Estimates for ideal, clean interfaces

Calculations on a hexagonal AuSn(10-10)/trigonal HfTe2(0001) stack with ML-r²SCAN+rVV10 yield a work of separation of 0.44 J/m².